La4PNS2 in P2/m was studied in ML-r2SCAN, where its spectral extent of optical hyperbolicity equals 0.000 eV.

LaY2Al9 in P-3 was studied in ML-r2SCAN, where its spectral extent of optical hyperbolicity equals 0.000 eV.

Ni2Au4MoIn in R-3m was studied in ML-r2SCAN, where its spectral extent of optical hyperbolicity equals 0.000 eV.

Co8Pt in P-3 was studied in ML-r2SCAN, where its spectral extent of optical hyperbolicity equals 0.000 eV.

Sc5SiS5 in C2/m was studied in ML-r2SCAN, where its spectral extent of optical hyperbolicity equals 0.000 eV.

BaZrS2 in R-3m was studied in ML-r²SCAN+rVV10, where its spectral extent of optical hyperbolicity equals 0.018 eV.

Within ML-r2SCAN, TiW5Au2 in Pbam is found to have a spectral extent of optical hyperbolicity of 0.000 eV.

Within ML-r2SCAN, SrMg5Sn3 in Cmcm is found to have a spectral extent of optical hyperbolicity of 0.000 eV.

Sc9CO8 in I4/mmm was studied in ML-r2SCAN, where its spectral extent of optical hyperbolicity equals 0.000 eV.

hafnium monosulfide in P-6m2 was studied in ML-r2SCAN, where its spectral extent of optical hyperbolicity equals 0.000 eV.

Within ML-r2SCAN, Nb2Pt2Si in P4/mbm is found to have a spectral extent of optical hyperbolicity of 0.000 eV.

Au3Ga4Al4 in Immm was studied in ML-r2SCAN, where its spectral extent of optical hyperbolicity equals 0.000 eV.